Machine-learning estimates, not calculations

surrogate HSE run on ordered Hf₀.₅Zr₀.₅O₂ [Pc, no. 7], complex of a Ti-for-Hf substitution and a Ga-for-Zr substitution, an ordered alloy finished: pair binding energy for Ga_{Zr}[-1] + Ti_{Hf}[-1] → (Ga_{Zr}-Ti_{Hf})[-2] (positive means attraction) = -0.03 eV
ML-predicted HSE run on 3C-SiC [F4̄3m, no. 216], complex of Cu at an interstitial site and a Mg-for-Si substitution finished: pair binding energy for Mg_{Si}[-2] + Cuᵢ[+1] → (Mg_{Si}-Cuᵢ)[-1] (positive means attraction) = 1.73 eV